Estimated by a model fitted to DFT

surrogate r2SCAN run on LiTaO3 in R3c, Br interstitial [+1], rhombohedral finished: rate-limiting migration barrier = 1.03 eV
ML-r2SCAN run on ZnO, interstitial N atoms in charge state -1, wurtzite finished: migration barrier = 1.56 eV
ML-r2SCAN run on bixbyite In2O3, As_int [-1] finished: migration enthalpy = 1.32 eV
ML-r2SCAN run on HfSiO4 in I41/amd, O-site As with an adjacent O vacancy carrying total charge -1, zircon-type finished: migration barrier = 3.92 eV
surrogate HSE06 run on SnO2 in P42/mnm, C(i) with charge +2, rutile finished: migration barrier = 1.24 eV
estimated r2SCAN run on SiC in P63mc, interstitial Bi atoms carrying total charge 0, 4H finished: activation energy for migration = 1.89 eV
estimated r2SCAN run on α-Al2O3, P on O moving with a neighbouring V_O carrying total charge +3 finished: hopping barrier for long-range diffusion = 2.56 eV
ML-estimated r2SCAN run on NiSi2, Y_Si with a neighbouring V_Si, fluorite-type finished: diffusion barrier = 2.11 eV
ML-r2SCAN run on GaAs in F-43m, Si(i) in charge state +4, zinc-blende finished: long-range migration barrier = 1.69 eV
estimated r2SCAN run on ZrO2 in P21/c, -6 state of Cd_Zr + V_Zr complex, monoclinic finished: migration enthalpy = 2.3 eV
surrogate r2SCAN run on HfO2, vacancy-mediated N_O (V_O partner) with charge +1, monoclinic finished: hopping barrier for long-range diffusion = 2.27 eV
ML-r2SCAN run on MgO in Fm-3m, Sb migration by the interstitial mechanism, rock-salt, charge +3 finished: rate-limiting migration barrier = 2.2 eV